Q: What does ML-DFT-r2SCAN give for Ca₂TiO₄ (calcium titanium oxide) [P4₁22]?
A: The band gap pressure coefficient is 14 meV/GPa.

Q: What does ML-DFT-r2SCAN give for AgAlSnSe₄ (silver aluminum tin selenide) [I4̄]?
A: The band gap pressure coefficient is 19 meV/GPa.

Task: estimate the ML-DFT-r2SCAN result for CeHo₃O₆ (cerium holmium oxide) [P2₁/m] (remark: 4f levels left out).
Answer: band gap pressure coefficient -38 meV/GPa

Q: What does ML-DFT-r2SCAN give for thallium titanyl phosphate [Pnma]?
A: The band gap pressure coefficient is -28 meV/GPa.

Task: estimate the ML-r²SCAN+rVV10 result for Na₃Sr₃GaSb₄ (sodium strontium gallium antimonide) [P6₃mc].
Answer: band gap pressure coefficient -50 meV/GPa

Task: estimate the ML-DFT-r2SCAN result for SrNiOS [P4/nmm].
Answer: band gap pressure coefficient -34 meV/GPa

Task: estimate the ML-DFT-r2SCAN result for Sr₂Sn₃O₈ (strontium tin oxide) [C2/m].
Answer: band gap pressure coefficient 46 meV/GPa

Task: estimate the ML-r²SCAN+U result for Ni₂SiBr₈ [C2/m].
Answer: band gap pressure coefficient -42 meV/GPa

Task: estimate the ML-r²SCAN+rVV10 result for Ba₂GeAs₂ [P2₁/c].
Answer: band gap pressure coefficient -9 meV/GPa

Q: What does ML-r²SCAN+rVV10 give for C₂₀K₂₆O₁₆Zn₂ [P1̄]?
A: The band gap pressure coefficient is 46 meV/GPa.

Q: What does ML-r²SCAN+rVV10 give for CaNa₂Se₂O₆ [P1̄]?
A: The band gap pressure coefficient is -29 meV/GPa.

Task: estimate the ML-DFT-r2SCAN result for Rb₃GaSe₃ (rubidium gallium selenide) [Pm].
Answer: band gap pressure coefficient 128 meV/GPa

Q: What does ML-r²SCAN+U give for Sn₁₁O₁₈ (tin oxide) [P3m1]?
A: The band gap pressure coefficient is -18 meV/GPa.

Q: What does ML-DFT-r2SCAN give for Ag2ZrTeO6 [Fm-3m]?
A: The band gap pressure coefficient is 37 meV/GPa.

Task: estimate the ML-r²SCAN+U result for Ca₂Mn₃O₈ (calcium manganese oxide) [C2/m].
Answer: band gap pressure coefficient 19 meV/GPa

Q: What does ML-r²SCAN+rVV10 give for GeSe [P21/m]?
A: The band gap pressure coefficient is -147 meV/GPa.

Task: estimate the ML-r²SCAN+U result for Fe₃Cr₃V₂P₄O₂₄ [P2₁/m].
Answer: band gap pressure coefficient -2 meV/GPa

Q: What does ML-r²SCAN+U+rVV10 give for C₁₂H₁₆Cl₃LiMnO₁₅ [P1]?
A: The band gap pressure coefficient is -95 meV/GPa.

Task: estimate the ML-r²SCAN+rVV10 result for Cs₁₈Zr₂Hg₃Se₂₀ (cesium zirconium mercury selenide) [P4/nmm].
Answer: band gap pressure coefficient -3 meV/GPa

Task: estimate the ML-DFT-r2SCAN result for Zn₂Te₂SnO₇ [Cmcm].
Answer: band gap pressure coefficient -70 meV/GPa

Q: What does ML-DFT-r2SCAN give for cobalt phosphoselenide [Pbca]?
A: The band gap pressure coefficient is 5 meV/GPa.

Q: What does ML-DFT-r2SCAN give for LaNa₃BN₃O₉ [Pbcm]?
A: The band gap pressure coefficient is -25 meV/GPa.

Q: What does ML-r²SCAN+U give for RuMgTe₂O₆ [P1]?
A: The band gap pressure coefficient is -9 meV/GPa.

Q: What does ML-r²SCAN+rVV10 give for CdLiAgGeSe₄ [I4̄]?
A: The band gap pressure coefficient is 46 meV/GPa.

Task: estimate the ML-r²SCAN+U result for Fr₃MnF₇ (francium manganese fluoride) [P1̄].
Answer: band gap pressure coefficient -17 meV/GPa

Q: What does ML-DFT-r2SCAN give for KCdZn2(LaO3)2F [P-31c]?
A: The band gap pressure coefficient is 32 meV/GPa.

Q: What does ML-r²SCAN+U give for La₂Cu₂O₅ (lanthanum copper oxide) [P2/c]?
A: The band gap pressure coefficient is 0 meV/GPa.

Task: estimate the ML-DFT-r2SCAN result for Sm₂W₄O₁₅ (samarium tungsten oxide) [P2₁/c] (remark: 4f levels left out).
Answer: band gap pressure coefficient 18 meV/GPa

Q: What does ML-DFT-r2SCAN give for MnAsO4 [P21/c]?
A: The band gap pressure coefficient is -11 meV/GPa.

Task: estimate the ML-DFT-r2SCAN result for Cu₆PSe₅Br [P2₁2₁2₁].
Answer: band gap pressure coefficient 17 meV/GPa